Estimated by a model fitted to DFT

{"formula": "β-Ga2O3", "case": "complex of a P-for-O substitution and K at an interstitial site", "xc": "ML-estimated DFT-HSE06", "binding energy of the complex (> 0 is attractive) for (P_{O}-K_{i})^{+4} formed from P_{O}^{+3} + K_{i}^{+1} [eV]": -0.82}
{"formula": "c-Si", "case": "complex of a substitutional Mg dopant and a substitutional O dopant", "xc": "ML-DFT-HSE06", "binding energy of the complex (> 0 is attractive) for (Mg_{Si}-O_{Si})^{+1} formed from Mg_{Si}^{0} + O_{Si}^{+1} [eV]": 2.87}